compound & symmetry & case & functional & result \\
\hline
W(100)/1L PbI$_2$ junction & - & - & ML-r²SCAN+rVV10 & work of separation without relaxation 2.56 J/m^2 \\
KPbCeBr6 & P-31c & (0001) surface, from the bulk band edges & ML-r²SCAN+U+rVV10 & ionization energy 5.74 eV \\